Provenance: each value below was estimated by a machine-learned model emulating the named method, and none was calculated or measured. Some random noise has been added.

Result for the Ru(0001)/B-ended HfB2(0001) (aluminium diboride structure) stack with 3/4 ML of O between the layers (remark: not checked against measurements), ML-r2SCAN level, interfacial work of separation (both surfaces relaxed, impurity retained by the one that binds it more strongly): 1.1 J/m².
Result for C on a host lattice site at an interface site in the CuAl (relaxed from COD 9017528)/Si(111) stack (remark: an idealized interface), ML-r2SCAN level, bulk-to-interface segregation energy: about 0.03 eV.
When Li at an interstitial site at the interface of SiGe(110) with an overlayer of LaZn (remark: an idealized interface) is treated with ML-r2SCAN, the segregation energy per dopant atom is -1.1 eV.
As for an extra B atom between lattice sites in the first coordination shell of an interstitial Ru atom in zinc-blende GaP, the pair binding energy (energy of the isolated neutral defects minus that of the neutral pair) with ML-HSE06 comes out at 2.2 eV.
The value we adopt for the ML-r2SCAN best-site segregation energy (interface minus semiconductor interior) of an interface between Zr5Ge3 and SiGe(110) containing In on a host lattice site (remark: an idealized interface) is -1.0 eV.
Estimated pair binding energy (energy of the isolated neutral defects minus that of the neutral pair) for an interstitial Ru atom and N substituting for O side by side in monoclinic HfO2 (ML-HSE06): 4.0 eV.
System: substitutional Y paired with the Cd-on-Ge substitution at nearest-neighbour distance in germanium; functional: ML-HSE06; pair stabilization energy (energy saved by combining two neutral defects into a neutral complex): about 1.5 eV.
Evaluating the interfacial dopant segregation energy for the Zr_i defect at the buried interface of IrO2-covered Si(111) (remark: an idealized interface) with ML-r2SCAN gives about -1.74 eV.
If ML-r2SCAN+rVV10 is used for a film of Ce(111) on C54-type TiSi2(111) with 5.2 atoms of O per square nanometre at the interface (remark: this method has passed no lab check, and failed one on pairs that react), the resulting relaxed separation work is 2.2 J/m².
If ML-HSE06 is used for Ga on the Al sublattice and the Br_O substitutional defect in adjacent positions in the α-Al2O3 lattice, the resulting association energy (energy released on pairing, with all species neutral) is 1.3 eV.
The table lists the ML-HSE06 association energy (energy released on pairing, with all species neutral) for a defect pair in monolayer WSe2 with Li substituting for W next to P on the W sublattice as about 1.4 eV.
For Li at an interstitial site as a nearest neighbour of one Sc atom in an interstitial position in SiGe, ML-HSE06 gives the binding energy (drop in energy from two distant neutral defects to one neutral pair) as 0.8 eV.
Going by ML-r2SCAN, the segregation energy (best interface site versus semiconductor bulk, negative values favour pile-up) for the Zr interstitial at the interface that Si(111) forms with Mg2La (remark: an idealized interface) should be -0.40 eV.
If ML-HSE06 is used for interstitial H and the Mg_Si substitutional defect on neighbouring sites in SiGe, ordered as zinc blende (the real alloy is random), the resulting defect binding energy (pair and separate parts all uncharged, positive means bound) is 2.20 eV.
Going by ML-HSE06, the neutral binding energy (referenced to the two isolated neutral defects, positive if pairing is favoured) for a complex of one Se atom in place of a host Si atom and the Ta interstitial at nearest-neighbour separation in SiGe, ordered as zinc blende (the real alloy is random) should be about 0.55 eV.
